Neural-network predictions (not simulated directly).

crystal & functional & interface energy [J/m²] \\
\hline
AuIn$_2$/AlGaAs$_2$(001) & ML-r2SCAN & 0.78 \\
Ta/c-BN(001) & ML-r2SCAN & 3.10 \\
NiAl/AlGaSb$_2$(001) & ML-r2SCAN & 1.17 \\
MoB/ZnO(10$\bar{1}$0) & ML-r2SCAN & 2.12 \\
Be$_2$Fe/4H-SiC(000$\bar{1}$) & ML-r2SCAN & 2.64 \\
ErS on H-terminated diamond(110) & ML-r2SCAN & -0.27 \\
YGa2 on Si(111) & ML-r2SCAN & 0.52 \\
Ta$_3$Sn/GaN(000$\bar{1}$) & ML-r2SCAN & 0.42 \\